Surrogate-model predictions

* zinc-blende ZnSe, interstitial C next to interstitial H: ML-HSE06 binding energy of the -1 complex 1.44 eV
* wurtzite GaN (P63mc), nearest-neighbour pair of the Cu_i defect and a single Li interstitial: estimated HSE06 binding energy associated with Cu_i(+2) + Li_i(+1) → Cu_i–Li_i(+3) -0.74 eV
* monoclinic ZrO2, gallium substituting for zirconium next to a selenium atom occupying an oxygen site: estimated HSE06 (remark: shallow levels aren't counted) transition level above valence band (+5/+3) 0.58 eV
* 4H-silicon carbide, vanadium replacing Si paired with Pd replacing C: estimated HSE (remark: shallow levels aren't counted) charge-state transition level (+/0) under the CBM 1.69 eV
* cassiterite (SnO2), single Mg atom replacing Sn as a nearest neighbour of Si substituting for Sn: estimated HSE06 neutral-state association energy 0.93 eV
* monoclinic HfO2, interstitial Be next to interstitial Mn: surrogate HSE06 (remark: shallow levels aren't counted) ε(-1/-3) referenced to the valence band edge 5.64 eV
* wurtzite BeO (P63mc), In at a site normally held by Be and Te on the O sublattice side by side: ML-predicted HSE06 (remark: shallow levels aren't counted) ε(+4/+3) − E_V 0.1 eV
* zinc-blende GaAs (F-43m), Re_Ga substitution paired with a N atom at an interstitial site: ML-estimated HSE06 (remark: shallow levels aren't counted) transition level below conduction band (0/-1) 0.47 eV
* GeO2, Fe on the Ge site paired with a Ge vacancy in charge state -3, rutile: ML-HSE06 activation energy for migration 2.92 eV
* diamond-cubic Ge (Fd-3m), Cu_i defect directly beside the H_i defect: ML-HSE06 neutral binding energy 1.52 eV
* CaF2 (Fm-3m), substitutional Cd on the Ca site and a single Co interstitial side by side: ML-estimated HSE06 binding energy with the Fermi level at the conduction band's bottom 0.06 eV
* SnO (P4/nmm), C migration by the vacancy mechanism, tetragonal, on O's site, paired with a vacancy of O, charge 0: ML-predicted HSE06 migration barrier 1.5 eV
* zinc-blende AlAs, N at an As site paired with substitutional Te on the As sublattice: surrogate HSE06 (remark: shallow levels aren't counted) +1/-1 level below the conduction band minimum 0 eV
* Sc2O3, mobile interstitial Co, q = 0, bixbyite: estimated r2SCAN diffusion barrier 0.86 eV
* cubic BN, O on the N sublattice in the first coordination shell of one Mo atom in place of a host B atom: surrogate HSE06 equilibrium binding energy at the valence band's top -2.45 eV
* C (Fd-3m), B on C's site next to Hf on C's site: ML-HSE06 binding energy (Fermi level at the valence band's top) 2.48 eV
* wurtzite AlN (P63mc), Si occupying one Al site as a nearest neighbour of substitutional Re on the Al site: estimated HSE06 complex binding energy, Re_Al(+2) + Si_Al(+1) → Re_Al–Si_Al(+3) -1.04 eV
* α-quartz SiO2, Ba at a site normally held by Si next to a single Li atom replacing Si: ML-HSE06 binding energy with the Fermi level at mid-gap 1.86 eV
* β-Si3N4 (P63/m), first-neighbour pair formed by one O atom in place of a host N atom and La occupying one Si site: ML-predicted HSE06 neutral-state association energy 5.03 eV
* InGaAs2 (P-4m2), W_int [+1], ordered zinc-blende: ML-predicted r2SCAN migration energy 0.79 eV
* bixbyite In2O3 (Ia-3), Be_In-N_O complex: ML-predicted HSE06 binding energy associated with Be_In(-1) + N_O(+2) → Be_In–N_O(+1) 2.08 eV
* InGaZnO4 (P2/m), Sb on In's site next to W on Zn's site, an ordered alloy: surrogate HSE06 energy released by the reaction Sb_In(+2) + W_Zn(+4) → Sb_In–W_Zn(+6) -2 eV
* α-Al2O3 (R-3c), tantalum on the aluminum site beside lithium on the aluminum site: ML-estimated HSE06 (remark: shallow levels aren't counted) +1/0 ionization level above the VBM 0.69 eV
* β-Ga2O3, substitutional Mo on the Ga sublattice paired with a F interstitial: ML-estimated HSE06 binding energy for Mo_Ga(+2) + F_i(0) → Mo_Ga–F_i(+2) 1.18 eV